Learned estimates of DFT results for real and hypothetical materials (not calculations)

Formula & Symmetry & Case & Functional & Remark & Result \\
\hline
Ag2ScGaTe4 & Cc & - & ML-HSE & - & predicted electronic band gap 1.6 eV \\
MgRh2In2 & P4/mbm & (111) surface & ML-r²SCAN & - & electron work function 4.2 eV \\
SrYRh6B4 & Pmmm & (Rh_Sr + Sr_Rh) defect complex, charge: 0 & ML-r²SCAN & - & ΔE for site exchange of a nearby atom pair 4.2 eV \\
Ba2InAg & Cm & (010) surface & ML-r²SCAN & - & electron work function 2.5 eV \\
a-SiO2/YBe interface & - & - & ML-r²SCAN & a learned potential made the glass & unrelaxed work of separation 3.0 J/m2 \\
Rb2Sn2Te3 & I2_13 & Te on the Rb site (Te_Rb), at the chemical potential limit most favorable to the defect & ML-r2SCAN+rVV10 with HSE06 band edges & further charges may be stable & energy of defect formation with the Fermi level at the gap centre 1.0 eV \\
CaMgGa4Pb2O12 & R3 & - & ML-r2SCAN+U & without LO-TO splitting & highest optical phonon frequency at Γ 664 1/cm \\
amorphous Co–Y–La–B (19 at.% Co, 17 at.% Y, 3 at.% La and 61 at.% B) & - & - & ML-r²SCAN & a learned potential made the glass & formation energy per atom -0.3 eV/atom \\
Si(001) contacted by Co2Si, with In segregated at the interface & - & - & ML-r2SCAN with HSE06 band edges & this method failed a lab check & Φ_Bn 0.6 eV \\
Fm-3m ThSe(100) on I41/a SrMoO4(001) & - & - & ML-r2SCAN+rVV10 with HSE06 band edges & this method failed a lab check & Φ_Bn 0.4 eV \\
Ge(001) contacted by ZrB12 & - & - & ML-r²SCAN & - & specific interfacial energy 1.5 J/m2 \\
CsRbCdH4 & Cmcm & - & ML-r2SCAN+rVV10 & - & predicted electronic band gap 3.4 eV \\
amorphous Sb45Te30Ti17Mo8 oxide & - & - & ML-r2SCAN+rVV10 & a learned potential made the glass & material density 5.4 g/cm³ \\
amorphous Si–P–N–H (75 at.% Si, 9 at.% P, 10 at.% N and 6 at.% H, density 2.348 g/cm³) & - & - & ML-r²SCAN & a learned potential made the glass & static dielectric constant 16 \\
a-ZrO2/W3Sc interface & - & - & ML-r²SCAN & a learned potential made the glass; this method failed a lab check & Φ_m,eff 3.7 eV \\
amorphous Hf63Mg37 oxynitride with 48% N & - & - & ML-r2SCAN+rVV10 & a learned potential made the glass & formation energy per atom -2.5 eV/atom \\
full-Heusler Rh2TiSn & - & (111) surface & ML-r²SCAN & - & E_ads of CO (r2SCAN) -1.8 eV \\
CuZn(110) on Sn-ended CaSnO3(010) (orthorhombic perovskite structure) & - & - & ML-r2SCAN+rVV10 & this method failed a lab check & ideal work of separation 1.5 J/m2 \\
Ba2CuAu2 & C2/m & - & ML-r²SCAN & - & predicted electronic band gap 0.0 eV \\
Pb(111)–Hf-terminated SrHfO3(101) interface & - & - & ML-r2SCAN+rVV10 with HSE06 band edges & - & Φ_Bn 2.6 eV \\
interface of GaAs0.625P0.375 with Al0.125Ga0.875As0.4375P0.5625 on In0.0625Ga0.9375P(001) & - & - & ML-HSE06+SOC & this method failed a lab check & valence band offset of GaAs0.625P0.375 with respect to Al0.125Ga0.875As0.4375P0.5625 0.2 eV \\
InAlP2(001) contacted by LaPd5 & - & - & ML-r2SCAN with HSE06 band edges & this method failed a lab check & Φ_Bn 1.2 eV \\
beta-O$_{3}$Te & - & Te-site Au & ML-r2SCAN with HSE06 band edges & further charges may be stable & ε(0/−1) − E_v 1.7 eV \\
DyZn2Pd2PtF15 & C2/c & - & ML-HSE & 4f levels left out & predicted electronic band gap 3.3 eV \\